Read every value below as a machine-learned estimate of what the stated method would give, not as a calculation or measurement. Some random noise has been added.

With ML-predicted HSE06, the E_b for neutral defects (> 0 is attractive) for the vacancy–B complex (V_Zn–B_i) in zinc-blende SeZn (F-43m) is 4.9 eV.
[ML-predicted r2SCAN] The impurity-modified work of separation for an interface holding P impurities at 1.2e15 cm⁻² between Tl (0001) and aluminium diboride-structured MgB₂ (101̄1) (remark: not checked against measurements) is 0.61 J/m^2.
Within ML-predicted HSE06, the binding energy of the complex for neutral defects (positive if bound) for Cu on Hf's site next to P on O's site in monoclinic HfO2 (P21/c) comes to 4.4 eV.
This section concerns a single Cu interstitial trapped by the dopant-decorated vacancy CV in α-germanium, whose trap binding energy (last interstitial only, all species neutral, positive if trapped) in ML-predicted HSE06 is about 4.0 eV.
Checked the ML-predicted r2SCAN relaxed adhesion energy (work per area to split the interface, minimized over which surface keeps the impurity) for a layer of Pd (111) on a substrate of S-terminated 211 MAX-structured Ti₂SC (0001) with 3.2 Mn atoms per square nanometre sandwiched between them (remark: not checked against measurements) and got 1.74 J/m^2.
The ML-predicted HSE06 functional places the incremental interstitial binding energy for a vacant site bordered by two Bi in substitutional positions in diamond-cubic Ge (Fd-3m, No. 227) with an extra C atom between lattice sites attached (remark: all defects neutral) at 2.5 eV.
Next is the C_Ge substitutional defect at the junction of Ti (hcp) and Ge (110) (remark: an idealized interface), where ML-predicted r2SCAN puts the segregation energy at -1.5 eV.
For the work of separation of the Ru (0001)/tugarinovite-structured MoO₂ (010) stack with an amount of Cl equivalent to 0.69 ML between the layers (remark: not checked against measurements), ML-predicted r2SCAN yields 0.47 J/m^2.
